Estimated by a model fitted to DFT

With ML-r²SCAN+rVV10, we obtain for LiPb(11$\bar{2}$0) on BaZrO$_3$(110) (remark: this method failed a lab check: work of separation) an ideal work of separation (W$_{sep}$) of 1 J m-2.

Calculations on YGe$_3$(010) on hexagonal NbN(10$\bar{1}$0) with ML-r²SCAN+rVV10 yield an ideal work of separation (W$_{sep}$) of 2.7 J m-2.

Calculations on RbCl(100) on Er$_2$O$_2$Se(0001) with ML-r²SCAN+rVV10 yield an ideal work of separation (W$_{sep}$) of 0.3 J m-2.

With ML-r²SCAN+rVV10, we obtain for Pd$_4$S(100) on GdTaO$_4$(001) (remark: this method failed a lab check: work of separation) an ideal work of separation (W$_{sep}$) of 1.3 J m-2.

With ML-r²SCAN+rVV10, we obtain for R-3c LaAlO3(10-14) on R3c BiFeO3(11-20) an ideal work of separation (W$_{sep}$) of 3.2 J m-2.

With ML-r²SCAN+rVV10, we obtain for Fddd TiSi2(001) on P63/mcm Hf5Al3N(0001) an ideal work of separation (W$_{sep}$) of 3.4 J m-2.

With ML-r²SCAN+rVV10, we obtain for Fm-3m CaTe(100) on P4/nmm BaHI(001) an ideal work of separation (W$_{sep}$) of 0.5 J m-2.

With ML-r²SCAN+rVV10, we obtain for Pnnm PtGe2(010) on I4/mmm TiGa3(001) an ideal work of separation (W$_{sep}$) of 2.5 J m-2.

Calculations on Fd-3m PrPt2(110) on I41/amd HfSiO4(101) with ML-r²SCAN+rVV10 (remark: this method failed a lab check: work of separation) yield an ideal work of separation (W$_{sep}$) of 2.1 J m-2.

With ML-r²SCAN+rVV10, we obtain for tetragonal YSi$_2$(101) on SrMg$_2$As$_2$(0001) (remark: this method failed a lab check: work of separation) an ideal work of separation (W$_{sep}$) of 1.1 J m-2.

With ML-r²SCAN+rVV10, we obtain for TiGe$_2$(111) on NiSi(001) an ideal work of separation (W$_{sep}$) of 2.2 J m-2.

Calculations on AlP(100) on BiOBr(001) with ML-r²SCAN+rVV10 yield an ideal work of separation (W$_{sep}$) of 0.5 J m-2.

With ML-r²SCAN+rVV10, we obtain for Nb$_3$B$_4$(001) on Ta$_2$O$_5$(100) (remark: this method failed a lab check: work of separation) an ideal work of separation (W$_{sep}$) of 2.4 J m-2.

Calculations on Al(100) on CoGa$_3$(001) with ML-r²SCAN+rVV10 yield an ideal work of separation (W$_{sep}$) of 2.7 J m-2.

With ML-r²SCAN+rVV10, we obtain for I4/mmm TiAl3(112) on I4/m Nb5Te4(110) an ideal work of separation (W$_{sep}$) of 1.5 J m-2.

With ML-r²SCAN+rVV10, we obtain for K(110) on B-ended ReB2(0001) (rhenium diboride structure) (remark: this method has passed no lab check, and failed one on pairs that react) a separation work of 1.3 J m-2.